# A fitted model's guesses for materials that may not exist (not first-principles results)

rhombohedral BiI<sub>3</sub>(0001) deposited on cubic ScNiSb(110) was studied in ML-r²SCAN+rVV10 (remark: this method failed a lab check), where its ideal work of separation (W<sub>sep</sub>) equals 0.83 J/m2.

orthorhombic Ca<sub>2</sub>Ge(001) deposited on trigonal La<sub>2</sub>O<sub>3</sub>(01-11) was studied in ML-r²SCAN+rVV10 (remark: this method failed a lab check), where its ideal work of separation (W<sub>sep</sub>) equals 0.93 J/m2.

ZnWO<sub>4</sub>(010) covered by CoAl(110) was studied in ML-r²SCAN+rVV10 (remark: this method failed a lab check), where its separation work equals 1.04 J/m2.

The (311) surface of Cu2GeSe2S (space group Cmc21) was studied in ML-r²SCAN+rVV10, where its surface energy per unit area equals 0.50 J/m2.

The (111) surface of PdSc (space group Pm-3m) was studied in ML-r2SCAN, where its surface energy per unit area equals 1.50 J/m2.

Within ML-r²SCAN+rVV10, the GaAlTeSe<sub>2</sub>(021) surface (space group Cc) is found to have a surface energy per unit area of 0.56 J/m2.

Within ML-HSE06 with spin–orbit coupling, GaAs/AlAs0.125Sb0.875 on In0.875Al0.125As(001) (remark: this method failed a lab check) is found to have a valence-band edge of GaAs above that of AlAs<sub>0.125</sub>Sb<sub>0.875</sub> of 0.12 eV.

Within ML-r2SCAN, the CaIrAs(100) surface (space group P2<sub>1</sub>3) is found to have a surface energy per unit area of 1.11 J/m2.

the Y<sub>2</sub>RhRu<sub>3</sub>(10-10) surface (space group P6<sub>3</sub>/mmc) was studied in ML-r2SCAN, where its E<sub>vac</sub> − E<sub>F</sub> equals 3.14 eV.

amorphous Ga92Fe5Sn3 oxide was studied in ML-r²SCAN+rVV10 (remark: a learned potential made the glass), where its E-modulus equals 119 GPa.

rock-salt ThSe(100) deposited on monoclinic ZrO<sub>2</sub>(110) was studied in ML-r²SCAN+rVV10 (remark: this method failed a lab check), where its ideal work of separation (W<sub>sep</sub>) equals 1.26 J/m2.

Within an ML model of a dielectric-dependent hybrid with spin–orbit coupling, the β-(In<sub>0.125</sub>Ga<sub>0.875</sub>)<sub>2</sub>O<sub>3</sub>/β-(Al<sub>0.375</sub>Ga<sub>0.625</sub>)<sub>2</sub>O<sub>3</sub> heterojunction on β-AlGaO<sub>3</sub>(−201) (remark: this method failed a lab check) is found to have a valence-band edge of β-In<sub>0.25</sub>Ga<sub>1.75</sub>O<sub>3</sub> above that of β-Al<sub>0.75</sub>Ga<sub>1.25</sub>O<sub>3</sub> of 0.33 eV.

Within ML-r²SCAN+rVV10, Te and Cd on each other's sites in Cd2TeSe (space group P3m1) (charge: 0) is found to have a formation energy of a close antisite pair of 3.72 eV.

Within ML-r²SCAN+D4, Sb<sub>3</sub>NO (space group P-31m) is found to have a shear modulus of 19.1 GPa.

Zn<sub>2</sub>CuH<sub>24</sub>Cl<sub>6</sub>O<sub>12</sub> (space group C2/m) was studied in ML-r²SCAN+rVV10, where its shear modulus equals 10.8 GPa.

Within ML-r2SCAN, CdAu<sub>2</sub>(CrO<sub>4</sub>)<sub>4</sub> (space group Pca2<sub>1</sub>) is found to have a static k value of 6.7.